A fitted model's guesses for possibly hypothetical materials (not simulated directly).

ML-r²SCAN+rVV10 run on Ta2SiIrSe8 (P63/mmc, #194) finished: tensile modulus = 52 GPa
ML-r²SCAN+D4 run on Al6ThTe8 (Cmc21, #36) finished: tensile modulus = 35.0 GPa